Estimated by a model fitted to DFT

At the surrogate HSE06 level, the nearest-neighbour pair of a single Li atom replacing Al and C on the Al sublattice in wurtzite AlN (remark: shallow levels aren't counted) shows a -1/-3 level, VBM-referenced of 5.08 eV.
According to ML-predicted HSE06, the Ga_i-Li_i complex in wurtzite GaN (remark: shallow levels aren't counted) has a thermodynamic +4/+2 level above the valence band of 1.54 eV.
According to ML-predicted HSE06, a Cr atom at an interstitial site beside a Te_Si substitution in diamond cubic Si [Fd-3m] (remark: shallow levels aren't counted) has a +1/0 level, VBM-referenced of 1.1 eV.
At the ML-estimated HSE level, lithium at an interstitial site adjacent to vanadium at an interstitial site in tetragonal strontium titanium oxide [I4/mcm] (remark: shallow levels aren't counted) shows a transition level ε(+1/+2) measured from the VBM of 3.01 eV.
At the surrogate HSE06 level, the 1NN complex of one Ti atom in place of a host Ge atom with a single Sr atom replacing Ge in rutile GeO2 (remark: shallow levels aren't counted) shows a +2/+1 ionization level above the VBM of 0.15 eV.
At the estimated HSE06 level, a nearest-neighbor pair of a Na atom at an interstitial site and substitutional Hf on the Al sublattice in zinc-blende AlAs [F-43m] (remark: shallow levels aren't counted) shows a ε(+1/0) − E_V of 1.95 eV.
According to ML-estimated HSE06, the Cl-on-S substitution directly beside I substituting for S in 2H-MoS2 [P63/mmc] (remark: shallow levels aren't counted) has a +2/+1 thermodynamic level (from VBM) of 0.57 eV.
At the surrogate HSE06 level, a single As atom replacing Ga in the first coordination shell of Ti occupying one Ga site in β-Ga2O3 [C2/m] (remark: shallow levels aren't counted) shows a ε(+3/+1) above the valence band maximum of 2.51 eV.
At the ML-HSE06 level, the Cu_i defect and La on the Sn sublattice on neighbouring sites in tetragonal SnO (remark: shallow levels aren't counted) shows a transition level above valence band (+2/0) of 0.13 eV.
According to surrogate HSE06, a complex of Ba replacing a Hf atom and an Y_Hf substitution in HfO2 [Pca21] (remark: shallow levels aren't counted) has a ε(-1/-3) − E_V of 1.66 eV.
According to surrogate HSE06, the nearest-neighbour configuration of N occupying one O site and W on the Si sublattice in zircon (ZrSiO4) (remark: shallow levels aren't counted) has a transition level above valence band (+2/+1) of 0.83 eV.
According to ML-predicted HSE06, the nearest-neighbour configuration of one Se atom in place of a host O atom and substitutional Hf on the Zr site in monoclinic ZrO2 [P21/c] (remark: shallow levels aren't counted) has a 0/-1 level relative to the VBM of 5.11 eV.
According to surrogate HSE06, a nearest-neighbor pair of a Zn vacancy and K in place of one Zn atom in wurtzite ZnO [P63mc] (remark: shallow levels aren't counted) has a E(-2/-3) − E_VBM of 1.88 eV.
At the estimated HSE06 level, F substituting for O and an interstitial C atom side by side in cubic Sc2O3 (remark: shallow levels aren't counted) shows a thermodynamic +2/+1 level above the valence band of 2.77 eV.
According to ML-estimated HSE06, the N_i defect in the first coordination shell of Ti on the Sn sublattice in rutile SnO2 (remark: shallow levels aren't counted) has a +1/0 level relative to the VBM of 2.06 eV.
According to ML-predicted HSE06, the nearest-neighbour pair of F at an interstitial site and Si at a site normally held by Be in wurtzite BeO (remark: shallow levels aren't counted) has a transition level above valence band (-3/-5) of 9.13 eV.
According to estimated HSE06, a Br_O substitution paired with substitutional Hf on the Al sublattice in theta-Al2O3 [C2/m] (remark: shallow levels aren't counted) has a transition level above valence band (+1/0) of 4.75 eV.
At the ML-predicted HSE06 level, S on P's site next to W on In's site in zinc-blende InP (remark: shallow levels aren't counted) shows a transition level above valence band (+2/+1) of 0.88 eV.
At the ML-HSE06 level, the Cl_As-Mn_Ga pair in zinc-blende GaAs [F-43m] (remark: shallow levels aren't counted) shows a ε(0/-1) − E_V of 1.34 eV.
At the surrogate HSE06 level, a complex of La occupying one Zr site and the P_O substitutional defect at nearest-neighbour separation in HfZrO4 [Pc] (an ordered alloy) (remark: shallow levels aren't counted) shows a thermodynamic charge transition level (+6/+4) from the valence band of 1.57 eV.
According to estimated HSE06, a nearest-neighbor pair of interstitial N and Zn in place of one Y atom in cubic Y2O3 [Ia-3] (remark: shallow levels aren't counted) has a +3/+2 level, VBM-referenced of 0.27 eV.
According to ML-predicted HSE06, an Y atom occupying a Si site next to a Cu interstitial in α-quartz SiO2 [P3221] (remark: shallow levels aren't counted) has a +1/0 ionization level above the VBM of 2.63 eV.
At the ML-estimated HSE06 level, a single C atom replacing Cu immediately neighbouring the N-on-O substitution in cuprite (Cu2O) (remark: shallow levels aren't counted) shows a ε(+1/0) − E_V of 0.09 eV.
At the ML-HSE06 level, the Fe_Zn-La_Zn pair in zinc-blende ZnS (remark: shallow levels aren't counted) shows a thermodynamic charge transition level (+2/+1) from the valence band of 0.23 eV.